Machine-learning estimates, not calculations

Task: estimate the ML-DFT-HSE06 result for B on Ga's site next to Ti on Ga's site in wurtzite GaN (P63mc) (remark: shallow levels aren't counted).
Answer: transition level above valence band (+1/0) 2.8 eV

Q: What does ML-DFT-HSE06 give for a silver–nitrogen defect pair (Ag(Si)–N(i)) in diamond cubic Si (remark: shallow levels aren't counted)?
A: The transition level above valence band (0/-1) is 0.78 eV.

Task: estimate the ML-DFT-HSE06 result for Al on C's site next to interstitial Cl in C (Fd-3m) (remark: shallow levels aren't counted).
Answer: transition level above valence band (+2/+1) 0.14 eV

Q: What does ML-DFT-HSE06 give for an indium–selenium defect pair (In(Al)–Se(O)) in α-Al2O3 (No. 167) (remark: shallow levels aren't counted)?
A: The transition level above valence band (0/-2) is 7.43 eV.

Task: estimate the ML-estimated DFT-HSE06 result for the complex formed by an interstitial lithium atom and an interstitial vanadium atom in monoclinic HfO2 (remark: shallow levels aren't counted).
Answer: transition level above valence band (-1/-2) 5.63 eV

Q: What does ML-estimated DFT-HSE06 give for a chlorine–nitrogen defect pair (Cl(i)–N(i)) in 4H-SiC (remark: shallow levels aren't counted)?
A: The transition level above valence band (0/-2) is 3.13 eV.

Q: What does estimated DFT-HSE06 give for B on Al's site next to interstitial Al in wurtzite AlN (P63mc) (remark: shallow levels aren't counted)?
A: The transition level above valence band (+3/+2) is 3.23 eV.

Task: estimate the estimated DFT-HSE06 result for a boron–titanium defect pair (B(Zr)–Ti(Hf)) in ZrHfO4 (No. 7) (ordered mixed crystal) (remark: shallow levels aren't counted).
Answer: transition level above valence band (-3/-4) 5.56 eV

Task: estimate the estimated DFT-HSE06 result for an antimony–titanium defect pair (Sb(Ga)–Ti(Ga)) in monoclinic Ga2O3 (remark: shallow levels aren't counted).
Answer: transition level above valence band (+3/+2) 2.94 eV

Q: What does ML-predicted DFT-HSE06 give for a nitrogen–vacancy defect pair (N(O)–V(Si)) in sinoite (Si2N2O) (remark: shallow levels aren't counted)?
A: The transition level above valence band (-3/-4) is 5.14 eV.

Task: estimate the ML-predicted DFT-HSE06 result for a copper–manganese defect pair (Cu(Ti)–Mn(Ti)) in anatase TiO2 (remark: shallow levels aren't counted).
Answer: transition level above valence band (-1/-2) 1.8 eV

Task: estimate the estimated DFT-HSE06 result for a gallium–lanthanum defect pair (Ga(In)–La(In)) in bixbyite In2O3 (No. 206) (remark: shallow levels aren't counted).
Answer: transition level above valence band (+1/0) 0.6 eV

Q: What does estimated DFT-HSE06 give for Li on Zr's site next to Nb on Zr's site in monoclinic ZrO2 (P21/c) (remark: shallow levels aren't counted)?
A: The transition level above valence band (0/-2) is 1.5 eV.

Q: What does ML-estimated DFT-HSE06 give for a phosphorus–sodium defect pair (P(Ga)–Na(i)) in zinc blende GaAs (No. 216) (remark: shallow levels aren't counted)?
A: The transition level above valence band (+3/+1) is 0.32 eV.

Task: estimate the ML-estimated DFT-HSE06 result for a niobium–tantalum defect pair (Nb(In)–Ta(In)) in CuAu-type GaInAs2 (ordered mixed crystal) (remark: shallow levels aren't counted).
Answer: transition level above valence band (+2/+1) 0.31 eV

Task: estimate the estimated DFT-HSE06 result for an arsenic–lithium defect pair (As(Si)–Li(i)) in zinc blende SiGe (No. 216) (ordered mixed crystal) (remark: shallow levels aren't counted).
Answer: transition level above valence band (+2/0) 0.84 eV

Q: What does estimated DFT-HSE06 give for a lanthanum–selenium defect pair (La(Mo)–Se(S)) in molybdenite (MoS2) (No. 194) (remark: shallow levels aren't counted)?
A: The transition level above valence band (+1/0) is 0.12 eV.

Q: What does estimated DFT-HSE06 give for a chlorine–molybdenum defect pair (Cl(As)–Mo(B)) in c-BAs (remark: shallow levels aren't counted)?
A: The transition level above valence band (+1/0) is 1.2 eV.

Q: What does estimated DFT-HSE06 give for a germanium–chromium defect pair (Ge(La)–Cr(i)) in hexagonal La2O3 (remark: shallow levels aren't counted)?
A: The transition level above valence band (-1/-3) is 4.37 eV.

Q: What does ML-estimated DFT-HSE06 give for a copper–silicon defect pair (Cu(Ge)–Si(Ge)) in diamond-cubic Ge (remark: shallow levels aren't counted)?
A: The transition level above valence band (-1/-3) is 0.6 eV.

Task: estimate the ML-DFT-HSE06 result for a boron–zirconium defect pair (B(Y)–Zr(Y)) in cubic Y2O3 (No. 206) (remark: shallow levels aren't counted).
Answer: transition level above valence band (-1/-2) 5.45 eV

Q: What does ML-predicted DFT-HSE06 give for a carbon–chromium defect pair (C(i)–Cr(i)) in h-BN (remark: shallow levels aren't counted)?
A: The transition level above valence band (+2/+1) is 0.49 eV.

Task: estimate the ML-estimated DFT-HSE06 result for a lanthanum–vacancy defect pair (La(Hf)–V(Si)) in hafnon (HfSiO4) (remark: shallow levels aren't counted).
Answer: transition level above valence band (0/-1) 1.2 eV

Q: What does ML-DFT-HSE06 give for a copper–oxygen defect pair (Cu(i)–O(i)) in low quartz (SiO2) (remark: shallow levels aren't counted)?
A: The transition level above valence band (+1/0) is 2.85 eV.